Estimates, from a fitted model

For each compound: ML-estimated E_g [electronvolts]; ML-estimated Debye temperature Θ_D [kelvin]; ML-estimated bulk modulus [GPa]; ML-estimated enthalpy of formation from the elements [eV/atom]; ML-estimated coefficient of thermal expansion [ppm/°C]
Cd3C9SO9 = 3.67, 285, 42.0, -0.77, 13.9
BaCdSiS4 = 3.74, 240, 37.7, -1.4, 12.0
SrMg0.98Cd0.02Si = 0.58, 366, 46.6, -0.45, 15.3
Cs4Mn3I10 = 3.57, 104, 12.0, -1.3, 33.0
PdI1.98Br0.02O6 (Pbca) = 1.28, 215, 29.9, -0.36, 21.6
Y0.94Gd0.06PdSb = 0.23, 276, 93, -1.2, 12.1
NiIn2Cl8 = 3.22, 176, 16.3, -1.2, 24.2
SrHoAsSe3 = 1.75, 224, 43.9, -1.6, 14.0